compound; symmetry; case; method; result
(101̄1) Ti₃W₂B₄C₄ surface; R3̄m; -; an ML model of the study of adsorption in HSE06+D4 (starting from r2SCAN's structures); adsorption energy of H by HSE06+D4 -1.25 eV
(100) Ni₂SiS₄ surface; Fd3̄m; -; ML-RPBE; adsorption energy of H by RPBE -0.06 eV
(112̄0) Sc₃Fe₃CoAu surface; P6₃/mmc; -; ML-DFT-r2SCAN; adsorption energy of H2O by r2SCAN -1.03 eV
(112̄2) Cs₄K₂SbAs surface; P6̄m2; -; ML-RPBE; adsorption energy of CO by RPBE -0.42 eV
(001) LaMg₄Zr₇As₈ surface; Pnma; -; an ML model of the study of adsorption in HSE06 (starting from r2SCAN's structures); adsorption energy of H by HSE06 -0.67 eV
(010) TaOs surface; Cmmm; -; ML-RPBE; adsorption energy of H by RPBE -0.64 eV
NiRe2Cu4; Immm; (112) surface; ML-RPBE; adsorption energy of O by RPBE -0.35 eV
(110) RuRhAg₂ surface; Pmc2₁; -; ML-RPBE; adsorption energy of H by RPBE -0.24 eV
(131) ScRhGe₂ surface; Cmcm; -; ML-RPBE; adsorption energy of C by RPBE 2.87 eV
RhPtCr2; Fm-3m; (110) surface; an ML model of the study of adsorption in HSE06+D4 (starting from r2SCAN's structures); adsorption energy of HCOO by HSE06+D4 -2.48 eV
ZrB2; Fddd; (111) surface; ML-RPBE; adsorption energy of N by RPBE -1.31 eV
(101̄1) Y₂Co₁₅Cu₂ surface; R3̄m; -; ML-RPBE; adsorption energy of H by RPBE -0.52 eV
(100) Mn₄CuAg₂Hg₂Te₃ surface; Pc; -; ML-RPBE; adsorption energy of S by RPBE -0.33 eV
Pd2Al3; P-3m1; (01-11) surface; ML-RPBE; adsorption energy of CO by RPBE -0.56 eV
(112̄2) aluminum arsenide surface; P6₃/mmc; -; ML-RPBE; adsorption energy of Cl by RPBE -1.29 eV
Sc8SbP7; F-43m; (110) surface; an ML model of the study of adsorption in HSE06+D4 (starting from r2SCAN's structures); adsorption energy of OH by HSE06+D4 -1.41 eV
(113) Pt₄Ir surface; P4/mmm; -; ML-DFT-r2SCAN; adsorption energy of OH by r2SCAN 0.25 eV
Pt3Ga7; Im-3m; (111) surface; ML-DFT-r2SCAN; adsorption energy of O by r2SCAN 0.01 eV
(010) Fe₅C surface; Cmmm; -; ML-DFT-r2SCAN; adsorption energy of O by r2SCAN -1.03 eV
(100) In₄SbP₃ surface; P4̄3m; -; an ML model of the study of adsorption in HSE06+D4 (starting from r2SCAN's structures); adsorption energy of H by HSE06+D4 -0.01 eV
(101) Cr₂CoIr surface; P4/mmm; -; ML-RPBE; adsorption energy of CH3 by RPBE 0.37 eV
AgCuReBr6; R-3; (0001) surface; ML-RPBE; adsorption energy of H by RPBE 0.63 eV
CuZnGeS4; P21/c; (010) surface; an ML model of the study of adsorption in HSE06+D4 (starting from r2SCAN's structures); adsorption energy of OH by HSE06+D4 0.92 eV
Y3GaO6; Cmc21; (010) surface; ML-RPBE; adsorption energy of C by RPBE 4.32 eV
(100) Pt₃Ga surface; P4/mbm; -; ML-DFT-r2SCAN; adsorption energy of CO by r2SCAN -1.94 eV
(011) BaCoSn surface; Pnma; -; ML-RPBE; adsorption energy of N by RPBE 0.02 eV
Y2AgC; P6222; (11-20) surface; ML-DFT-r2SCAN; adsorption energy of F by r2SCAN -3.28 eV
(100) Ni₃BiN surface; I4/mmm; -; an ML model of the study of adsorption in HSE06 (starting from r2SCAN's structures); adsorption energy of H by HSE06 -0.33 eV
Co2TlGe; Fm-3m; (110) surface; ML-RPBE; adsorption energy of OH by RPBE 0.17 eV
(101̄2) Nb₄SiN₃ surface; P6̄m2; -; ML-RPBE; adsorption energy of H by RPBE -0.81 eV
TiZnRe2; Fm-3m; (110) surface; an ML model of the study of adsorption in HSE06 (starting from r2SCAN's structures); adsorption energy of COOH by HSE06 -2.15 eV
(100) Sc₆Zr₂N surface; C2/c; -; ML-BEEF-vdW, on RPBE's structures; adsorption energy of H by BEEF-vdW -1.06 eV